| crystal | symmetry | functional | average electron effective mass [m₀] |
|---|---|---|---|
| Zn6GeP2S6 | Fm-3m | ML-r²SCAN+rVV10, without spin-orbit coupling, over all directions | 0.49 |
| MgCr2CoTe2As4O20 | P1 | ML-r²SCAN+U | 2.00 |
| MgSc2S4 | R-3m | ML-r²SCAN+rVV10 | 0.82 |
| Cs7Ta2Sb14S31 | P1 | ML-r²SCAN+rVV10 | 2.05 |
| rubidium cesium indium chloride (RbCs₂InCl₆) | P1̄ | ML-r²SCAN+rVV10 | 0.72 |
| Ba₄SeS₃O₁₆ | Cmc2₁ | ML-DFT (r2SCAN) | 4.5 |
| cesium barium uranium selenide (Cs₄Ba₃U₃Se₁₃) | C2/m | ML-r²SCAN+rVV10 | 6.9 |
| Na₉O₇P | I4/m | ML-DFT (r2SCAN) | 0.47 |
| yttrium bismuth oxide (Y₃BiO₆) | Cmc2₁ | ML-DFT (r2SCAN) | 1.51 |
| radium strontium sulfide (Ra₃SrS₄) | Cmmm | ML-r²SCAN+rVV10 | 0.44 |
| Cs₄As₄H₄S₇O₇ | P1̄ | ML-DFT (r2SCAN) | 2.15 |
| barium scandium arsenide (Ba₃ScAs₃) | P2₁/c | ML-r²SCAN+rVV10 | 2.02 |
| BiMg2RhO6 | R3 | ML-DFT (r2SCAN) | 0.63 |
| cesium mercury aluminum fluoride (CsHgAlF₆) | Imma | ML-DFT (r2SCAN) | 0.77 |
| Bi₂TlSbTe₂I₆ | C2 | ML-r²SCAN+rVV10 | 0.38 |
| potassium yttrium fluoride (K₃YF₆) | R3̄ | ML-DFT (r2SCAN) | 0.60 |
| Y2CrTiO6 | P21/c | ML-r²SCAN+U | 2.10 |
| Ba2Ta2O7 | Cmcm | ML-HSE06 with spin-orbit coupling where it matters, over all directions | 0.95 |
| TbAl5Si2Ag2S14 | Pm | ML-DFT (r2SCAN) | 0.93 |
| Ba₃Br₂F₄ | I4/mmm | ML-DFT (r2SCAN) | 0.55 |
| Na₆HF₅ | C2/m | ML-DFT (r2SCAN) | 1.61 |
| barium lead sulfide (BaPb₄S₅) | Immm | ML-r²SCAN+rVV10 | 0.276 |
| Mn₂GeF₉ | Cm | ML-r²SCAN+U | 3.5 |
| Bi2MnS4 | C2/m | ML-DFT (r2SCAN) | 0.43 |
| RbNbO₈P₂ | P2₁/c | ML-DFT (r2SCAN) | 6.5 |
| magnesium manganese iodide (MgMnI₄) | R3̄m | ML-r²SCAN+U+rVV10 | 1.18 |
| RbKGa3 | I4/mmm | ML-DFT (r2SCAN) | 0.270 |
| Hg₂MgSe₂S | Cmc2₁ | ML-DFT (r2SCAN) | 0.104 |
| actinium iron aluminum oxide (Ac₂FeAlO₆) | P4/nbm | ML-r²SCAN+U | 9.9 |
| barium samarium copper sulfide (BaSmCuS₃) | Cmcm | ML-r²SCAN+rVV10 | 0.60 |
| potassium lithium thallium arsenide (K₂LiTlAs₂) | Ibam | ML-r²SCAN+rVV10 | 0.31 |
| LiLa2ReO6 | P42/m | ML-DFT (r2SCAN) | 5.1 |